We used a machine-learned model to estimate what the named method would give for every value below; these are not calculations or measurements. Some random noise has been added.

When substitutional B on the Ge site paired with Sb occupying one Ge site at nearest-neighbour distance in germanium (remark: all defects neutral) is treated with ML-estimated HSE06, the pairwise binding energy is 1.4 eV.
For a system consisting of interstitial Zn bound to a vacant site bordered by three S in substitutional positions in Si, the ML-estimated HSE06 trapping energy (energy released when the neutral cluster binds one more neutral interstitial) is 2.8 eV.
The ML-estimated HSE06 result for the neutral-pair binding energy of As substituting for Ge paired with an interstitial N atom at nearest-neighbour distance in Ge is 0.82 eV.
The table lists the ML-estimated HSE06 binding energy (neutral pair relative to its separate neutral parts, positive if bound) for an interstitial Ta atom and an extra Na atom between lattice sites side by side in SiGe (F-43m) as about 0.8 eV.
